Neural-network predictions (not calculations):

[ML-r2SCAN+rVV10 with HSE06 band edges] cubic magnesium selenide (100)/cubic aluminum phosphide (100) heterointerface: VBO (MgSe relative to AlP) = -0.6 eV
[ML-r2SCAN+rVV10 with HSE06 band edges] orthorhombic silver metasilicate (010)/tetragonal InGaP₂(100) [zincblende (110)] heterointerface: VBO (Ag₂SiO₃ relative to InGaP₂) = -0.9 eV
[ML-r2SCAN+rVV10 with HSE06 band edges] Fm-3m Li2Se(110) on Fm-3m CeO2(110): VBO (Li₂Se relative to CeO₂) = 2.0 eV
[ML-r2SCAN+rVV10 with HSE06 band edges] cubic sodium bromide (100)/cubic YNiBi(110) heterointerface: VBO (NaBr relative to YNiBi) = -4.6 eV